amorphous Ta66Al21Y9Ti4 oxynitride with 16% N / ML-HSE06 hybrid DFT (remark: a learned potential made the glass) / predicted band gap Eg including band-tail states: 3.78 eV
Ti2Zn3SnTe8 in P321 / ML-r2SCAN+rVV10 / bulk modulus B: 37.1 GPa
PdGa5 on AlGaSb2(001) / ML-r2SCAN with HSE06 band edges (remark: this method failed a lab check) / n-SBH: 0.53 eV
1L-GeS supported on NiSi2(111) / ML-r2SCAN+rVV10 / work of adhesion W_adh for rigid separation: 1.08 J/m2
AgZrTiS4 in Imm2, No. 44 / ML-DFT (PBEsol) / bulk modulus B: 75 GPa
amorphous SiO2/HfO2 interface modified by an oxide layer of 50 at.% Lu and 50 at.% Te on a cation basis / ML-r2SCAN meta-GGA (remark: a learned potential made the glass; this method failed a lab check; the HfO2 is largely crystalline) / threshold voltage shift: -0.436 V
Ti4ReN3 (01-15) in R-3m, No. 166 / ML-r2SCAN meta-GGA / workfunction: 3.47 eV
TiTaGe4 in Amm2 / ML-r2SCAN meta-GGA / unscreened plasma frequency: 3.34 eV
zirconium tetrafluoride (ZrF4) in I4/mmm, No. 139, (101)-oriented surface / ML-r2SCAN+rVV10 / VBM depth below vacuum: 10.27 eV
CuNi3Se4 in P-4m2, No. 115 / ML-r2SCAN meta-GGA / bulk modulus B: 80 GPa
Ba3Ge2 (001) in P43212, No. 96, from the bulk band edges / ML-HSE06 hybrid DFT / VBM depth below vacuum: 2.20 eV
glassy Si0.72Ti0.28O1.128N0.581 / ML-r2SCAN with HSE06's shift (remark: a learned potential made the glass; this method failed a lab check) / predicted optical gap E_opt from Tauc extrapolation: 3.60 eV
bilayer CdBr2 / ML-r2SCAN+rVV10 (remark: this method failed a lab check) / work of separation W_sep: 0.185 J/m2
PtIn2 (100) in P4/mmm, No. 123 / ML-r2SCAN meta-GGA / workfunction: 4.27 eV
AlSb/AlxGa1−xSb (x = 0.75) heterojunction on InP(001) / ML-HSE06 with spin–orbit coupling (remark: this method failed a lab check) / valence band offset Ev(AlSb) − Ev(Al0.75Ga0.25Sb): -0.12 eV
Er/6H-SiC(0001) interface / ML-r2SCAN with HSE06 band edges (remark: this method failed a lab check; 4f levels left out) / n-SBH: 0.99 eV